Machine-learning estimates.

ML-DFT (r2SCAN) predicts that Ga3Rh4Sc4Sn9 (P4/mmm, No. 123) has a plasma frequency of 3.1 eV.
ML-DFT (r2SCAN) gives Ru2Sn3 (I-42m) a plasma frequency of 0.7 eV.
ML-DFT (r2SCAN) gives AgPdZn3 (P21/m, No. 11) a plasma frequency of 6.9 eV.
ML-DFT (r2SCAN) gives CrOScY2 (P4/mmm, No. 123) a plasma frequency of 2.7 eV.
ML-DFT (r2SCAN) predicts that SnRh6Pt12 (R-3m) has a plasma frequency of 4.4 eV.
ML-DFT (r2SCAN) predicts that Nb3Te8V (Pbam, No. 55) has a plasma frequency of 1.4 eV.
ML-DFT (r2SCAN) predicts that NiPd2Si3 (P21/c) has a plasma frequency of 4.4 eV.
ML-DFT (r2SCAN) predicts that Ga7HfLa4RhSi7 (P63/m, No. 176) has a plasma frequency of 2.8 eV.